A fitted model's guesses.

GeSiSbSeS glass (atomic ratio Ge:Si:Sb:Se:S = 27:11:12:38:12) by ML-r2SCAN+D3 (remark: a learned potential made the glass) -> formation energy per atom -0.19 eV/atom
Al–Si–O–N glass (23.5 at.% Al, 17.7 at.% Si, 35.3 at.% O and 23.5 at.% N) by ML-DFT-r2SCAN (remark: a learned potential made the glass) -> formation energy per atom -2.22 eV/atom
amorphous Sb14Te9Si12Se65 by ML-r2SCAN+D3 (remark: a learned potential made the glass) -> formation energy per atom -0.19 eV/atom
SbTe glass (atomic ratio Sb:Te = 27:73) by ML-r2SCAN+D3 (remark: a learned potential made the glass) -> formation energy per atom 0.03 eV/atom